interface of β-(Al$_{0.25}$Ga$_{0.75}$)$_{2}$O$_{3}$ with β-Al$_{0.5}$In$_{0.25}$Ga$_{1.25}$O$_{3}$ grown on β-Al$_{1.5}$Ga$_{0.5}$O$_{3}$(010); an ML model of a dielectric-dependent hybrid with spin–orbit coupling (remark: this method failed a lab check); hole barrier from the first layer into the second -0.08 eV
amorphous Hf53Ni35Y12 oxide; ML-r2SCAN+rVV10 (remark: a learned potential made the glass); density 8.17 g/cm³